LaYIrGa (space group Amm2) was studied in ML-DFT-r2SCAN, where its interband ε2 (0.5 eV) equals 67.

Within ML-DFT-r2SCAN, RuCu2Zn5 (space group I4/mmm) is found to have an interband ε2 (0.5 eV) of 50.

Y2GeMnSi2 (space group P-4m2) was studied in ML-DFT-r2SCAN, where its interband ε2 (0.5 eV) equals 36.0.

Within ML-DFT-r2SCAN, PdMo3B4 (space group Amm2) is found to have an interband ε2 (0.5 eV) of 73.

Within ML-DFT-r2SCAN, La7Pd2TeSe (space group Imm2) is found to have an interband ε2 (0.5 eV) of 70.

Hf7TaNb7NiBi8 (space group P1) was studied in ML-DFT-r2SCAN, where its interband ε2 (0.5 eV) equals 57.

Within ML-DFT-r2SCAN, Pt6RhSn (space group P4/mmm) is found to have an interband ε2 (0.5 eV) of 99.

Within ML-DFT-r2SCAN, GdZn2Si2 (space group C2/c) is found to have an interband ε2 (0.5 eV) of 41.0.

Within ML-DFT-r2SCAN, TaNi4Ga (space group C2/m) is found to have an interband ε2 (0.5 eV) of 66.

Within ML-DFT-r2SCAN, Sr16Co8PtRh7 (space group Fm-3m) is found to have an interband ε2 (0.5 eV) of 32.4.

Nb3RhC2 (space group P63/mmc) was studied in ML-DFT-r2SCAN, where its interband ε2 (0.5 eV) equals 75.

Sc4AgRu3 (space group Pmmm) was studied in ML-DFT-r2SCAN, where its interband ε2 (0.5 eV) equals 54.

Within ML-DFT-r2SCAN, Ti9Pt2C8 (space group R-3m) is found to have an interband ε2 (0.5 eV) of 62.

Within ML-DFT-r2SCAN, BaZn3Ga2Ir3Rh (space group P1) is found to have an interband ε2 (0.5 eV) of 46.

Within ML-r²SCAN+rVV10, Sr2GaBi2 (space group Ibam) is found to have an interband ε2 (0.5 eV) of 9.1.

Within ML-r²SCAN+rVV10, MnNb4WO12 (space group C2/m) is found to have an interband ε2 (0.5 eV) of 5.8.

Within ML-DFT-r2SCAN, Mn2CoGe3 (space group Cmmm) is found to have an interband ε2 (0.5 eV) of 37.6.

Ba8AuGe2 (space group C2/m) was studied in ML-DFT-r2SCAN, where its interband ε2 (0.5 eV) equals 26.9.

Within ML-DFT-r2SCAN, Mn2FePd4Rh (space group P2/m) is found to have an interband ε2 (0.5 eV) of 64.

Within ML-DFT-r2SCAN, ZrZn (space group P63/mmc) is found to have an interband ε2 (0.5 eV) of 53.

Within ML-DFT-r2SCAN, Mo6SbS8 (space group R-3) is found to have an interband ε2 (0.5 eV) of 18.7.

Within ML-DFT-r2SCAN, Nb5TiCa6 (space group Immm) is found to have an interband ε2 (0.5 eV) of 60.

Within ML-DFT-r2SCAN, Ga5Ni11GeB6 (space group P4/mbm) is found to have an interband ε2 (0.5 eV) of 76.

Ta3Nb4Ag (space group Pmmm) was studied in ML-DFT-r2SCAN, where its interband ε2 (0.5 eV) equals 118.

Within ML-DFT-r2SCAN, La5Ru3In2 (space group I213) is found to have an interband ε2 (0.5 eV) of 63.

Within ML-r²SCAN+rVV10, Y3Zn2In5Ni6Sn6 (space group Pm) is found to have an interband ε2 (0.5 eV) of 60.

Within ML-DFT-r2SCAN, HfIrAg (space group P4/nmm) is found to have an interband ε2 (0.5 eV) of 37.3.

Within ML-DFT-r2SCAN, BaSrCuSi (space group R3m) is found to have an interband ε2 (0.5 eV) of 31.5.

Y2Ag3Au3 (space group Pmmm) was studied in ML-DFT-r2SCAN, where its interband ε2 (0.5 eV) equals 72.

Within ML-DFT-r2SCAN, Gd3NCl3 (space group I4132) is found to have an interband ε2 (0.5 eV) of 23.8.

Sr3In2Ge9 (space group Immm) was studied in ML-DFT-r2SCAN, where its interband ε2 (0.5 eV) equals 76.

Ba2BeSn7 (space group P-4m2) was studied in ML-DFT-r2SCAN, where its interband ε2 (0.5 eV) equals 49.